Estimated by a model fitted to DFT

a Mo3Te4(11-20) (R-3)/AlGaAs2(100) (P-4m2) [zincblende (110)] stack was studied in ML-predicted r2SCAN+rVV10 (remark: this method failed a lab check: work of separation), where its work of separation per unit area equals 0.6 J m⁻².

a TbZn(110) (Pm-3m)/TiSi2(111) (Fddd) stack was studied in ML-predicted r2SCAN+rVV10, where its work of separation per unit area equals 2.45 J m⁻².